Estimates, from a fitted model

In PtTaTe₅, ML-estimated Debye temperature is 175 K.